Q: What does ML-DFT (r2SCAN) give for Ba3Zr4Sc3In6Ni14 (P4/mmm)?
A: The plasma frequency is 3.1 eV.

Q: What does ML-r2SCAN+U give for Cr4In2Si2NiO14 (P-1)?
A: The hole mass is 10 m_e.